According to ML-r²SCAN, the crystalline Rh3Pt/amorphous HfSiO4 interface, interfacial oxygen 4.5 nm⁻² (remark: a learned potential made the glass) has a W_sep (unrelaxed) of 0.98 J m-2.
At the ML-r²SCAN level, the Be3Hf/amorphous ZrO2 interface (remark: a learned potential made the glass) shows a W_sep (unrelaxed) of 3.79 J m-2.
At the ML-r²SCAN level, crystalline TaAlN2 on amorphous ZrO2 (remark: a learned potential made the glass) shows a W_sep (unrelaxed) of 2.73 J m-2.
At the ML-r²SCAN level, crystalline NbNiN2 on amorphous ZrO2 with 4.5 O/nm² between them (remark: a learned potential made the glass) shows a W_sep (unrelaxed) of 3.97 J m-2.
At the ML-r²SCAN level, the AuPt/amorphous ZrO2 interface (remark: a learned potential made the glass) shows a W_sep (unrelaxed) of 0.98 J m-2.
At the ML-r²SCAN level, ZrRu on amorphous Al2O3 (remark: a learned potential made the glass) shows a W_sep (unrelaxed) of 2.91 J m-2.
According to ML-r²SCAN, the largely disordered CdPt/amorphous Al2O3 interface (remark: a learned potential made the glass) has a W_sep (unrelaxed) of 1.36 J m-2.
At the ML-r²SCAN level, the crystalline W3TaC4/amorphous SiO2 interface (remark: a learned potential made the glass) shows a W_sep (unrelaxed) of 0.76 J m-2.
At the ML-r²SCAN level, the Cd3Pt/amorphous SiO2 interface (remark: a learned potential made the glass) shows a W_sep (unrelaxed) of 0.22 J m-2.
According to ML-r²SCAN, the crystalline NbWC2/amorphous HfO2 interface (remark: a learned potential made the glass) has a W_sep (unrelaxed) of 1.55 J m-2.
According to ML-r²SCAN, the largely disordered Sr3Ag/amorphous Al2O3 interface, interfacial oxygen 4.5 nm⁻² (remark: a learned potential made the glass) has a W_sep (unrelaxed) of 2.58 J m-2.
At the ML-r²SCAN level, the Mg3Al/amorphous ZrO2 interface (remark: a learned potential made the glass) shows a W_sep (unrelaxed) of 2.02 J m-2.